Surrogate-model predictions

Tl(0001) on a SrSe(100) substrate
functional: ML-r2SCAN+rVV10
remark: this method failed a lab check: work of separation
work of separation (WoS): 0.5 J m-2

cubic ZnS(110) on a SrSe(100) substrate
functional: ML-r2SCAN+rVV10
work of separation (WoS): 0.3 J m-2

V3Sb(110) on a NbGa3(112) substrate
functional: ML-r2SCAN+rVV10
work of separation (WoS): 4.2 J m-2

Pnma ZrPtGe(101) on Fm-3m Ca(100)
functional: ML-r2SCAN+rVV10
work of separation (WoS): 2.4 J m-2

RbDyS2(10-14) on a KLuS2(10-14) substrate
functional: ML-r2SCAN+rVV10
work of separation (WoS): 1.2 J m-2

Pm-3m TbMg(100) on Pm-3m NbIr3(110)
functional: ML-r2SCAN+rVV10
work of separation (WoS): 4.6 J m-2

YZn(100) on a Cu2ZnSnSe4(100) substrate
functional: ML-r2SCAN+rVV10
remark: this method failed a lab check: work of separation
work of separation (WoS): 3.1 J m-2

Ba2ZrS4(001) on an Ag2ZnSnS4(001) substrate
functional: ML-r2SCAN+rVV10
work of separation (WoS): 0.6 J m-2

TiRe(110) on a Li(100) substrate
functional: ML-r2SCAN+rVV10
work of separation (WoS): 2.3 J m-2

NiB(111) on a Pt2Si(100) substrate
functional: ML-r2SCAN+rVV10
work of separation (WoS): 2.8 J m-2

I4/mmm MoSi2(001) on P6322 Ni3N(0001)
functional: ML-r2SCAN+rVV10
work of separation (WoS): 4.9 J m-2

CuS(0001) on a Co2AlSi2(01-11) substrate
functional: ML-r2SCAN+rVV10
work of separation (WoS): 1.6 J m-2